Estimates for ideal, clean interfaces

According to ML-predicted r2SCAN+rVV10, Sr (10-10)/Mo2C (111) has a work of separation of 2.25 J/m².
According to ML-predicted r2SCAN+rVV10, Fm-3m Co2MnGa(110) on Fm-3m Pd(110) has a work of separation of 4.47 J/m².
At the ML-predicted r2SCAN+rVV10 level, LaNi2 (111)/LaZn (100) shows a work of separation of 2.41 J/m².
At the ML-predicted r2SCAN+rVV10 level, Al (100)/LaBi (100) shows a work of separation of 1.14 J/m².
At the ML-predicted r2SCAN+rVV10 level, TaSi2 (0001)/GaAs (100) (remark: this method failed a lab check: work of separation) shows a work of separation of 1.97 J/m².
At the ML-predicted r2SCAN+rVV10 level, SrHg (110)/FeSe2 (001) (remark: this method failed a lab check: work of separation) shows a work of separation of 1.68 J/m².
According to ML-predicted r2SCAN+rVV10, LuMg (110)/HfC (100) has a work of separation of 2.27 J/m².
At the ML-predicted r2SCAN+rVV10 level, CoPt (100)/AuSn (0001) shows a work of separation of 3.19 J/m².
According to ML-predicted r2SCAN+rVV10, BaAu2P4 (001)/BaAgP (10-10) has a work of separation of 1.04 J/m².
According to ML-predicted r2SCAN+rVV10, BaO-terminated BaSnO3 (001) covered by W (110) (remark: this method failed a lab check: a work of adhesion's change between two substrates) has a work of separation of 1.22 J/m².
At the ML-predicted r2SCAN+rVV10 level, LaCuO3 (10-14)/BaSiN2 (010) (remark: this method failed a lab check: work of separation) shows a work of separation of 1.21 J/m².
According to ML-predicted r2SCAN+rVV10, HfSe3 (001)/Bi2Te3 (0001) has a work of separation of 0.28 J/m².
At the ML-predicted r2SCAN+rVV10 level, Ir (111)/TmOI (001) (remark: this method failed a lab check: work of separation) shows a work of separation of 0.63 J/m².
At the ML-predicted r2SCAN+rVV10 level, Mo2B (001)/Ir (110) shows a work of separation of 6.07 J/m².
According to ML-predicted r2SCAN+rVV10, hexagonal CdSe (11-20)/BaSnF6 (10-10) has a work of separation of 0.37 J/m².
According to ML-predicted r2SCAN+rVV10, V3Sb (100)/Cs2P3 (001) (remark: this method failed a lab check: work of separation) has a work of separation of 0.99 J/m².